Properties predicted by machine learning for materials that may not exist

Calculations on Hf3 O12 Y4 (P-1) with ML-r2SCAN shifted to the HSE06 gap yield a n(0) of 1.95.
Calculations on Cs3 Dy2 Li3 Te12 Y4 (Cmcm) with ML-r2SCAN+rVV10 shifted to the HSE06 gap yield a n(0) of 2.54.
Calculations on Cl1 H1 Se1 Zr1 (R3m) with ML-r2SCAN+rVV10 shifted to the HSE06 gap yield a n(0) of 2.69.
Calculations on Ba2 La2 O6 V1 (C2/m) with ML-r2SCAN+U shifted to the HSE06 gap yield a n(0) of 2.08.
Calculations on CeCoInCl6 (Pnn2) with ML-r2SCAN+U shifted to the HSE06 gap yield a n(0) of 1.82.
With ML-r2SCAN shifted to the HSE06 gap, we obtain for C1 Na2 O3 (C2/c) a n(0) of 1.517.
Calculations on Gd2 Mg1 O6 Pt1 (P21/c) with ML-r2SCAN+U shifted to the HSE06 gap yield a n(0) of 2.18.
With ML-r2SCAN shifted to the HSE06 gap, we obtain for As1 P3 Sn2 Zn2 (C2) a n(0) of 3.21.
With ML-r2SCAN+U+rVV10 shifted to the HSE06 gap, we obtain for Cl6 Cs2 Li2 Mn1 (C2/m) a n(0) of 1.66.
Calculations on Al1 Ga1 I8 Li2 Na4 (Cm) with ML-r2SCAN+rVV10 shifted to the HSE06 gap yield a n(0) of 2.00.
With ML-r2SCAN+rVV10 shifted to the HSE06 gap, we obtain for C9H11AlO2Se (R3m) a n(0) of 1.73.
With ML-r2SCAN+rVV10 shifted to the HSE06 gap, we obtain for O18 P5 Rb3 Zr2 (Cc) a n(0) of 1.61.
Calculations on Ba1 Ga2 I8 (C2/m) with ML-r2SCAN+rVV10 shifted to the HSE06 gap yield a n(0) of 2.01.
Calculations on Br6 Ca1 Rb2 Sr1 (P21/c) with ML-r2SCAN+rVV10 shifted to the HSE06 gap yield a n(0) of 1.69.
With ML-r2SCAN shifted to the HSE06 gap, we obtain for Bi2 Cl3 I3 O6 Sr6 (Pbcm) a n(0) of 1.96.
Calculations on Ge1 S4 Sr2 (P21/c) with ML-r2SCAN+rVV10 shifted to the HSE06 gap yield a n(0) of 2.22.
Calculations on I6 K1 Na5 (C2/m) with ML-r2SCAN+rVV10 shifted to the HSE06 gap yield a n(0) of 1.82.
With ML-r2SCAN+U shifted to the HSE06 gap, we obtain for Fe1 Hf2 O6 Sn1 (R3) a n(0) of 2.18.
With ML-r2SCAN shifted to the HSE06 gap, we obtain for Na4Cr2O8·3H2O (Fdd2) a n(0) of 1.75.
With ML-r2SCAN+U+rVV10 shifted to the HSE06 gap, we obtain for Ag1 F3 Ti1 (C2/m) a n(0) of 2.01.
With ML-r2SCAN+rVV10 shifted to the HSE06 gap, we obtain for I6 K1 Rb5 (C2/m) a n(0) of 1.69.
Calculations on Am1 Cl6 Rb2 (I4/mmm) with ML-r2SCAN+rVV10 shifted to the HSE06 gap yield a n(0) of 1.82.
Calculations on Cs1 Na1 P2 Zn2 (P-3m1) with ML-r2SCAN shifted to the HSE06 gap yield a n(0) of 2.72.
Calculations on Ba1 O6 Sb1 Ta1 (P-31c) with ML-r2SCAN shifted to the HSE06 gap yield a n(0) of 1.86.